Q: What does ML-r2SCAN give for BiWO<sub>4</sub>F (space group #12) (300 K)?
A: The four-phonon percentage of the total scattering rate of heat-carrying phonons is 31.

Task: estimate the ML-r2SCAN+rVV10 result for glassy GePTeSe (atomic ratio Ge:P:Te:Se = 28:18:43:11) (remark: a learned potential made the glass).
Answer: bond length (mean) 2.54 Å

Task: estimate the ML-HSE06 result for Ca<sub>2</sub>SmNbO<sub>6</sub> (space group #225).
Answer: birefringence 0.01

Task: estimate the ML-r2SCAN result for YMg<sub>4</sub>Pt (space group #51).
Answer: reflectivity for light of wavelength 550 nm 67 %

Task: estimate the ML-r2SCAN + spin-orbit coupling result for cesium lanthanum sulfate (space group #5).
Answer: r2SCAN gap with SOC 5.3 eV

Task: estimate the ML-r2SCAN+rVV10 result for Zn<sub>2</sub>Sn<sub>5</sub>Bi<sub>6</sub>Au<sub>5</sub> (space group #162).
Answer: reflectivity for light of wavelength 550 nm 75 %

Q: What does ML-r2SCAN give for Cs<sub>6</sub>BaInCuCl<sub>12</sub> (space group #112)?
A: The largest longitudinal component of the piezoelectric stress tensor in any direction is 0.1 C m⁻².

Q: What does ML-r2SCAN give for Mg<sub>2</sub>ZrPd<sub>9</sub> (space group #123)?
A: The ε″ (interband, 0.75 eV) is 34.